Surrogate-model predictions

Q: What does ML-estimated r2SCAN+rVV10 give for P-3m1 Ta2C(0001) on I-42d CuInS2(101) (remark: this method failed a lab check: work of separation)?
A: The ideal work of separation is 3.27 J/m^2.

Task: estimate the ML-estimated r2SCAN+rVV10 result for Zr(10-10) on Cu<sub>3</sub>Au(100).
Answer: ideal work of separation 3.65 J/m^2

Task: estimate the ML-estimated r2SCAN+rVV10 result for fcc Co(110) on Pt<sub>2</sub>Si(101).
Answer: ideal work of separation 3.79 J/m^2

Q: What does ML-estimated r2SCAN+rVV10 give for Fm-3m Cu(111) on Cmcm AgCuS(001) (remark: this method failed a lab check: work of separation)?
A: The ideal work of separation is 2.13 J/m^2.

Q: What does ML-estimated r2SCAN+rVV10 give for Ru(10-10) on ZrSi(111)?
A: The ideal work of separation is 4.38 J/m^2.

Q: What does ML-estimated r2SCAN+rVV10 give for TaB<sub>2</sub>(10-12) on MgB<sub>2</sub>(10-11)?
A: The ideal work of separation is 3.34 J/m^2.

Task: estimate the ML-estimated r2SCAN+rVV10 result for LuS(100) on MgSiAs<sub>2</sub>(001) (remark: this method failed a lab check: work of separation).
Answer: ideal work of separation 1.14 J/m^2

Task: estimate the ML-estimated r2SCAN+rVV10 result for I41/amd MoB(001) on Pm-3m Ti3AlC(100).
Answer: ideal work of separation 4.21 J/m^2

Task: estimate the ML-estimated r2SCAN+rVV10 result for Sr<sub>2</sub>B<sub>2</sub>O<sub>5</sub>(001) on NdOBr(001).
Answer: ideal work of separation 0.34 J/m^2

Task: estimate the ML-estimated r2SCAN+rVV10 result for I41/amd Mo2N(101) on P63/mmc Ti3AlC2(0001).
Answer: ideal work of separation 4.32 J/m^2

Q: What does ML-estimated r2SCAN+rVV10 give for P-6m2 NbN(10-12) on Imma Zn2SnO4(010) [spinel (110)] (remark: this method failed a lab check: work of separation)?
A: The ideal work of separation is 4.24 J/m^2.

Q: What does ML-estimated r2SCAN+rVV10 give for Fm-3m AcH2(111) on Pm-3m TmMg(100)?
A: The ideal work of separation is 1.63 J/m^2.

Task: estimate the ML-estimated r2SCAN+rVV10 result for PdTe(0001) on Fe(100).
Answer: ideal work of separation 2.71 J/m^2

Task: estimate the ML-estimated r2SCAN+rVV10 result for CsBr(100) on KF(100).
Answer: ideal work of separation 0.15 J/m^2

Task: estimate the ML-estimated r2SCAN+rVV10 result for Cu(100) on Ni<sub>3</sub>Si(110).
Answer: ideal work of separation 4.18 J/m^2

Task: estimate the ML-estimated r2SCAN+rVV10 result for C2/m NbTe2(20-1) on I4/mmm TiAl3(101).
Answer: ideal work of separation 1.39 J/m^2

Task: estimate the ML-estimated r2SCAN+rVV10 result for RbCaF<sub>3</sub>(110) on Cs<sub>2</sub>HgO<sub>2</sub>(001).
Answer: ideal work of separation 0.22 J/m^2

Task: estimate the ML-estimated r2SCAN+rVV10 result for ZrSe<sub>2</sub>(0001) on Sc<sub>2</sub>Si<sub>2</sub>O<sub>7</sub>(110).
Answer: ideal work of separation 0.32 J/m^2

Task: estimate the ML-estimated r2SCAN+rVV10 result for Pm-3m TiRu(100) on Fm-3m Tl2PtCl6(100) (remark: this method failed a lab check: work of separation).
Answer: ideal work of separation 2.65 J/m^2

Task: estimate the ML-estimated r2SCAN+rVV10 result for hexagonal NbN(10-10) on CrB(010).
Answer: ideal work of separation 4.94 J/m^2

Task: estimate the ML-estimated r2SCAN+rVV10 result for YB<sub>4</sub>(100) on NbAu<sub>2</sub>(10-10).
Answer: ideal work of separation 3.36 J/m^2

Q: What does ML-estimated r2SCAN+rVV10 give for HfMo<sub>2</sub>(111) on Cu<sub>3</sub>Al(100)?
A: The ideal work of separation is 4.09 J/m^2.

Q: What does ML-estimated r2SCAN+rVV10 give for the Pt<sub>3</sub>Sn(111)/anti-CdI2-structured Ta<sub>2</sub>C(01−11) interface (remark: this method has passed no lab check, and failed one on pairs that react)?
A: The ideal work of separation is 3.73 J/m^2.

Q: What does ML-estimated r2SCAN+rVV10 give for ScSi(010) on Tc(10-10)?
A: The ideal work of separation is 3.43 J/m^2.